compound; symmetry; method; cohesive energy [eV/atom]
Ag42 Au2 Ni1 Pd1 Zn2; No. 8; ML-r²SCAN; 2.86
La5Y4Sn4C2S2; F222; ML-r²SCAN; 5.32
Pt2 Ru3 Sn4; No. 164; ML-r²SCAN; 5.00
Ba1 Ga1 O4 Y1; No. 11; ML-r2SCAN+rVV10; 6.01
Li2 Sn1 Te4 Tl2; No. 132; ML-r²SCAN; 2.79
Bi2 O7 Pt1; No. 46; ML-r2SCAN+rVV10; 3.88
Hg1 Li2 Rh1; No. 225; ML-r²SCAN; 2.49
Cu2 In1 Se3; No. 9; ML-r2SCAN+rVV10; 3.59